| formula | symmetry | functional | remark | result |
|---|---|---|---|---|
| tetragonal Cd₂Bi | #129 | ML-DFT (r2SCAN) | - | predicted band gap 0.00 eV |
| a-La₂O₃/Si interface | - | ML-r2SCAN with hybrid band edges | a learned potential made the glass; this method failed a lab check | electron barrier 1.75 eV |
| junction between Ge and SiGe (18.75% Ge), pseudomorphic on Si₀.₄₀₆₂₅Ge₀.₅₉₃₇₅(001) | - | ML-HSE06 with spin–orbit coupling | this method failed a lab check | hole barrier from the first layer into the second 0.65 eV |
| K3As | P63/mmc | ML-r2SCAN+rVV10 | - | predicted band gap 0.40 eV |
| tantalum in titanium at 800 K | - | ML-DFT (r2SCAN) | - | free energy of segregation to grain boundaries -0.21 eV |
| orthorhombic Sc₆Sn₂GeAu₃Se₃ | #71 | ML-DFT (r2SCAN) | - | formation energy -1.15 eV per atom |
| monoclinic MnNbOs₆Ir₂ | #5 | ML-DFT (r2SCAN) | - | shear modulus 192 GPa |
| junction between CdTe and Hg₀.₃₇₅Cd₀.₆₂₅Se₀.₅₆₂₅Te₀.₄₃₇₅, pseudomorphic on ZnTe(001) | - | ML-HSE06 with spin–orbit coupling | this method failed a lab check | electron barrier from the first layer into the second -0.93 eV |